ML-DFT (r2SCAN) gives rhombohedral SrZn₃(CO₃)₄ (R32) a mean electron mass of 0.9 m_e.
ML-DFT (r2SCAN) gives monoclinic SnIrF₆ (C2/m) a mean electron mass of 12 m_e.
ML-r2SCAN+rVV10 gives ZnInAlSnN4 (Pc) a mean electron mass of 0.17 m_e.
ML-r2SCAN+rVV10 predicts that S18H18N8Pd (P-1) has a mean electron mass of 5 m_e.
ML-r2SCAN+rVV10 predicts that C10H6CuN4FeS4 (P42/mmc) has a mean electron mass of 19 m_e.
ML-DFT (r2SCAN) gives Tl-leucite (TlAlSi₂O₆) a mean electron mass of 1.1 m_e.
ML-r2SCAN+rVV10 gives InGdO2Br2 (P4mm) a mean electron mass of 0.4 m_e.
ML-r2SCAN+rVV10 gives triclinic K₆RbLiTl₃Cl₁₁ (P1̄) a mean electron mass of 1.0 m_e.
ML-DFT (r2SCAN) predicts that monoclinic Ag₃O₂(CO₃)₂ (P2₁/c) has a mean electron mass of 2.6 m_e.
ML-r2SCAN+rVV10 predicts that hexagonal SbCl₅ (P6₃/mmc) has a mean electron mass of 0.8 m_e.
ML-r2SCAN+U+rVV10 gives rhombohedral FrCo₂PdI₈ (R3̄) a mean electron mass of 3 m_e.
ML-DFT (r2SCAN) gives tetragonal HgFe(SeCN)₄ (I4̄) a mean electron mass of 2.1 m_e.